Output of a DFT surrogate for possibly hypothetical materials (not calculations):

The point defect V_S (q = 0) in europous sulfate (space group #62) (in the sulfur-rich limit) was studied in ML-DFT-r2SCAN, where its formation energy equals 3.55 eV. Within ML-DFT-r2SCAN, the point defect V_Li (q = 0) in Li6Ru7Ga16 (space group #225) (in the lithium-rich limit) is found to have a formation energy of 0.67 eV. The point defect V_S (q = 0) in Ba3Se2S (space group #71) (in the sulfur-rich limit) was studied in ML-r2SCAN+rVV10, where its formation energy equals 5.25 eV. The point defect V_Ti (q = 0) in TiTaB2 (space group #109) (in the titanium-rich limit) was studied in ML-DFT-r2SCAN, where its formation energy equals 4.87 eV. A neutral C vacancy in YCoC2 (space group P4/nmm) (C-rich) was studied in ML-DFT-r2SCAN, where its formation energy equals 1.09 eV. The point defect V_O (q = 0) in NiZr(BO3)2 (space group #13) (in the oxygen-rich limit) was studied in ML-r2SCAN+U, where its formation energy equals 6.49 eV. Within ML-DFT-r2SCAN, the point defect V_S (q = 0) in ordered Ag2GeTe0.25SeS1.75 (space group #1) (in the sulfur-rich limit) is found to have a formation energy of 1.38 eV. The point defect V_Mn (q = 0) in CuMnSbF (space group #15) (in the manganese-rich limit) was studied in ML-DFT-r2SCAN, where its formation energy equals 0.85 eV.